Neural-network predictions for known or invented materials (not simulated directly):

Zn3Sb2P4 (space group Pc), vacant zinc site (Va_Zn), at the chemical potential limit most favorable to the defect / ML-r2SCAN+rVV10 with HSE06 band edges (remark: further charges may be stable) / formation energy for EF in the middle of the band gap 1.14 eV
Mg3Be3Sn2Te3As8 (space group P21/c), hydrogen interstitial (H_i) / an ML model of the study of a defect (r2SCAN, against HSE06's band edges) (remark: further charges may be stable) / defect formation energy for a midgap Fermi level, minimized over the allowed atomic chemical potentials 1.53 eV
scandium(III) selenide (space group C2/m), chromium at the scandium position (Cr_Sc), at the chemical potential limit most favorable to the defect / ML-r2SCAN with HSE06 band edges (remark: further charges may be stable) / formation energy for EF in the middle of the band gap 0.23 eV
K2Ba2HgGe3Au4S12 (space group R3c), vacant germanium site (Va_Ge), at the chemical potential limit most favorable to the defect / ML-r2SCAN with HSE06 band edges (remark: further charges may be stable) / formation energy for EF in the middle of the band gap 1.70 eV
ordered Ga0.125Al0.875N (space group Cm), zinc at the gallium position (Zn_Ga), at the chemical potential limit most favorable to the defect / ML-r2SCAN with HSE06 band edges (remark: further charges may be stable) / formation energy for EF in the middle of the band gap 1.01 eV
InSi4S (space group R-3m), antisite silicon on the sulfur sublattice (Si_S), at the chemical potential limit most favorable to the defect / ML-r2SCAN+rVV10 with HSE06 band edges (remark: further charges may be stable) / formation energy for EF in the middle of the band gap 1.68 eV
RuTeS (space group Pbca), strontium at the tellurium position (Sr_Te), at the chemical potential limit most favorable to the defect / ML-r2SCAN+rVV10 with HSE06 band edges (remark: further charges may be stable) / formation energy for EF in the middle of the band gap 3.30 eV
ordered In0.5Al0.5As (space group P-4m2), platinum at the indium position (Pt_In) / an ML model of the study of a defect (r2SCAN+rVV10, against HSE06's band edges) (remark: further charges may be stable) / defect formation energy for a midgap Fermi level, minimized over the allowed atomic chemical potentials 2.59 eV
Li2SiS3 (space group Cmc21), nitrogen at the sulfur position (N_S) / an ML model of the study of a defect (r2SCAN+rVV10, against HSE06's band edges) (remark: further charges may be stable) / defect formation energy for a midgap Fermi level, minimized over the allowed atomic chemical potentials 1.42 eV
CsMg7Zn14InS23 (space group P21/c), titanium at the zinc position (Ti_Zn) / an ML model of the study of a defect (r2SCAN+rVV10, against HSE06's band edges) (remark: further charges may be stable) / defect formation energy for a midgap Fermi level, minimized over the allowed atomic chemical potentials 1.13 eV
boron (space group Pnnm), hydrogen interstitial (H_i), at the chemical potential limit most favorable to the defect / ML-r2SCAN with HSE06 band edges (remark: further charges may be stable) / formation energy for EF in the middle of the band gap 1.78 eV
Al2BiP (space group I-42d), interstitial F / an ML model of the study of a defect (r2SCAN+rVV10, against HSE06's band edges) (remark: further charges may be stable) / defect formation energy for a midgap Fermi level, minimized over the allowed atomic chemical potentials 1.62 eV